Mg$_{2}$InBi in P2$_{1}$/m by ML-r2SCAN meta-GGA => 700–1350 nm absorption cross section per volume of a sphere in water in the small-particle limit 3.4 μm²/μm³
CaBeZn$_{5}$ in Pnma by ML-r2SCAN meta-GGA => resistivity × MFP, worst axis 29 ×10⁻¹⁶ Ω m²
Al$_{18}$Ni$_{2}$PdPt$_{5}$Rh$_{10}$ in Immm by ML-r2SCAN meta-GGA => root-mean-square Fermi velocity 5.0 ×10⁵ m/s
Sr$_{2}$LaNi$_{2}$InO$_{7}$ in Ima2 by ML-r2SCAN+U => transverse wave speed c$_{T}$ 3.0 km s⁻¹